{"compound": "barium magnesium zinc arsenide Ba4Mg7ZnAs8", "space_group": "P-3m1", "method": "ML-r²SCAN", "me* (DOS) [m_e]": 1.03}